Surrogate-model predictions

ZrO2, Si_Zr–V_Zr complex with charge -4, tetragonal by ML-estimated HSE06 => migration barrier 3.45 eV
zinc-blende ZnSe, C at a Zn site next to a vacant Se site by estimated HSE06 => binding energy (positive if they attract) (Fermi level at mid-gap) 1.11 eV